Read every value below as a machine-learned estimate of what the stated method would give, not as a calculation or measurement. Some random noise has been added.

Question: For substitutional sulfur at the interface of AuZn (relaxed from COD 1510322) on Si (110) (remark: an idealized interface), what is the solute segregation energy (energy with the dopant at its preferred interface site less that with it in the semiconductor) in ML-predicted r²SCAN? Answer: about -2.3 eV.
Modelling a film of Cr (110) on Si3N4 (10-10) (β-silicon nitride type) with boron at an areal density of 7.3 nm^-2 at the interface (remark: not checked against measurements) with ML-predicted r²SCAN, one finds that the impurity-modified work of separation is about 2.7 J m⁻².
Estimated dopant segregation energy (positive if the dopant prefers the semiconductor interior to every interface site) for the oxygen interstitial located at the Si (100)/Cr3Ga boundary (remark: an idealized interface) (ML-predicted r²SCAN): -1.0 eV.
Within ML-predicted r²SCAN, the interface segregation energy (referenced to the dopant inside the semiconductor, negative if the best interface site attracts it) for the Sn_Si substitutional defect at the Ir/Si (100) interface (remark: an idealized interface) comes to -0.9 eV.
The E_bind for neutral defects (positive means attraction) obtained with ML-predicted HSE for Cr on Ge's site next to In on Ge's site in diamond-cubic Ge (Fd-3m) is 0.24 eV.
Method: ML-predicted HSE; property: binding energy (positive if they attract) (between neutral defects); structure: a vacancy–tungsten defect pair (V(Y)–W(Y)) in C-type O3Y2; value: about 4.7 eV.
With exchange and correlation described by ML-predicted r²SCAN, the relaxed work of separation (cost per unit area of detaching the film, with the impurity on the more favourable face) for the Ag (001)/rutile-structured MgF2 (100) stack with oxygen at a dose of 3.6e14 cm^-2 between the layers (remark: not checked against measurements) is 0.5 J m⁻².
The pairing energy (positive if bound) for neutral pair from neutral constituents for a vacancy of Zn next to Si on O's site in InGaZnO4 (P2/m, an ordered alloy), according to ML-predicted HSE, is about 6.64 eV.
